Task: estimate the ML-r2SCAN+rVV10 with HSE06 band edges result for ZnSiN2(010)/K2S3(010).
Answer: hole barrier from the film into the substrate -0.89 eV

Task: estimate the ML-DFT (r2SCAN) result for Ag2CdGeSe4 (I-42m) (remark: without LO-TO splitting).
Answer: highest-frequency Γ mode without LO–TO splitting 266 cm⁻¹